Machine-learning estimates, not calculations

| compound | theory | remark | W_sep [J/m2] |
|---|---|---|---|
| hexagonal NbN(10-11) on top of cubic HoTl(100) | ML-predicted r2SCAN+rVV10 | - | 3.39 |
| α-MoB(001) on top of cubic TiRu(100) | ML-predicted r2SCAN+rVV10 | - | 5.33 |
| cubic ScAl3(111) on top of 1:2 ordered perovskite Ba3MgNb2O9(0001) | ML-predicted r2SCAN+rVV10 | this method failed a lab check: work of separation | 1.66 |
| cubic FeCo(110) on top of monoclinic CoGe(110) | ML-predicted r2SCAN+rVV10 | - | 3.82 |
| Fm-3m PaN(100) on Fd-3m C(110) | ML-predicted r2SCAN+rVV10 | this method failed a lab check: work of separation | 3.82 |
| zinc-blende BeTe(100) on top of cubic GaAs(100) | ML-predicted r2SCAN+rVV10 | - | 1.46 |
| C2/m Ni3Sn4(100) on Pnma SrRuO3(010) | ML-predicted r2SCAN+rVV10 | - | 2.61 |
| tetragonal NbPd3(001) on top of tetragonal BaSrTi2O6(110) [perovskite (100)] | ML-predicted r2SCAN+rVV10 | this method failed a lab check: work of separation | 2.7 |
| cubic LaS(100) on top of hexagonal LaSeF(10-10) | ML-predicted r2SCAN+rVV10 | this method failed a lab check: work of separation | 1.01 |
| tetragonal Ga2AsP(100) [zincblende (110)] on top of orthorhombic Au2O3(110) | ML-predicted r2SCAN+rVV10 | - | 3.38 |
| orthorhombic FeB(110) on top of orthorhombic ZrSi(111) | ML-predicted r2SCAN+rVV10 | - | 3.12 |
| C2/m NbTe2(20-1) on I4/mmm TiAl3(101) | ML-predicted r2SCAN+rVV10 | - | 1.39 |
| hexagonal Ti2InN(0001) on top of c-BN(100) | ML-predicted r2SCAN+rVV10 | this method failed a lab check: work of separation | 5.47 |
| Pm-3m K3OI(100) on P2/c MgWO4(110) | ML-predicted r2SCAN+rVV10 | - | 1.18 |
| P31c Si3N4(10-10) on P213 ZrOS(100) | ML-predicted r2SCAN+rVV10 | - | 2.39 |
| rutile RuO2(110) on top of orthorhombic RuSb2(010) | ML-predicted r2SCAN+rVV10 | this method failed a lab check: work of separation | 1.55 |